compound	symmetry	system	theory	remark	result
Ga8SiAs2P8	P2/m	-	ML-r2SCAN+rVV10	-	bulk modulus 80 GPa
FeCo2Si/Si (001)	-	-	ML-r²SCAN	-	interface energy 2.27 J/m²
Mo12RbCs7As12	Fmmm	-	ML-r2SCAN+rVV10, quasi-harmonic to first order	-	mean linear thermal expansion at 300 K by r2SCAN 17.4 10⁻⁶/K
La2CeN2Se2	I4/mmm	-	ML-r²SCAN	-	shear modulus 43.8 GPa
NiP3/6H-SiC (000-1)	-	-	ML-r2SCAN with HSE06 band edges	this method failed a lab check	electron barrier 0.89 eV
50TiO2–50PbO glass (mol%)	-	-	ML-r2SCAN+rVV10	a learned potential made the glass	density 6.53 g/cm³
Ga20In12O47Se	P1	-	ML-r²SCAN	-	electronic permittivity by r2SCAN 4.13
(100) HgMgS2 surface	Pna2_1	-	ML-r2SCAN+rVV10	-	ionization energy 6.34 eV
In0.375Ga0.625N/In0.0625Al0.9375N on GaN(0001)	-	-	ML-HSE06 with spin–orbit coupling	this method failed a lab check	electron barrier from the first layer into the second 1.72 eV
Al3BeSiAs5	P2	silicon-site cobalt (CoSi)	an ML model of the study of a defect (r2SCAN, against HSE06's band edges)	further charges may be stable	defect's formation energy in mid-gap, under the growth that favours it 1.68 eV
olivine-type BeAl2O4 (101)/tetragonal Ba2ZrO4 (110) heterojunction, fit 2	-	-	ML-r2SCAN+rVV10 with HSE06 band edges	-	valence offset (film less substrate) -1.18 eV
Hg4TeSe3	P-43m	interstitial Se	ML-r2SCAN+rVV10 with HSE06 band edges	further charges may be stable	transition level above valence band (+1/0) 0.06 eV
Lu4AsS3	I4/mmm	-	ML-r²SCAN	-	bulk modulus 102 GPa
Ca2TiTl3InCl12	P-1	-	ML-r2SCAN+rVV10	-	mean electron effective mass 8.2 m_e
largely disordered CdBa electrode on a-HfO2	-	-	ML-r²SCAN	a learned potential made the glass; this method failed a lab check	effective work function 3.27 eV
Si3Tc electrode on a-HfO2	-	-	ML-r²SCAN	a learned potential made the glass	unrelaxed work of separation 1.75 J/m²